Surrogate-model predictions (not calculations):

ML-r2SCAN gives EuSi2 on top of O-terminated diamond(111) an interface energy per unit area of -6.14 J m⁻².
ML-r2SCAN predicts that a (100)-oriented surface of SrCoZn in C2/m, No. 12 has a surface energy γ of 0.55 J m⁻².
ML-r2SCAN gives the (010) surface of TlNbB2O6 in Pna21 (from the bulk band edges) a valence band maximum below the vacuum level of 7.16 eV.
ML-r2SCAN+rVV10 gives Cd2SnSiP4 in I-4, No. 82 an isotopically pure average lattice thermal conductivity at 300 K (r2SCAN, BTE) of 12.7 W/(m·K).
an ML model of the study of a defect (r2SCAN, against HSE06's band edges, with one trapped carrier's self-interaction removed) gives a H_i center in Ga4TiO8 in C2/m, No. 12 (remark: further charges may be stable) a defect formation energy at mid-gap under the most favorable growth conditions of -0.46 eV.
ML-r2SCAN+U predicts that Bi2MnTiO6 in P1, No. 1 has a shear modulus of elasticity of 32.3 GPa.
ML-r2SCAN gives Na0.54Al0.46Ox glass (remark: a learned potential made the glass) a total dielectric constant (electronic + ionic) of 7.5.
ML-r2SCAN gives Y8Sb3PS4 in R-3m, No. 166 a shear modulus of elasticity of 51 GPa.
ML-r2SCAN gives dilute-limit S incorporation in iron (Fe) in I4/mmm, No. 139 a solution energy E_sol (elemental solute reference) of 0.58 eV.
ML-r2SCAN+rVV10 gives anti-PbCl2-type Cs2S(001)/orthorhombic PdP2O6(010) (remark: this method failed a lab check) a work of interfacial separation of 0.90 J m⁻².
ML-r2SCAN with HSE06's shift predicts that germanium sodium oxynitride glass (Ge0.88Na0.12O1.213N0.404) (remark: a learned potential made the glass; this method failed a lab check) has an estimated optical band gap (Tauc) of 3.63 eV.
ML-r2SCAN gives Si4Bi2O9 in P-3c1, No. 165 an average linear thermal expansivity at T = 300 K of 4.5 ppm/K.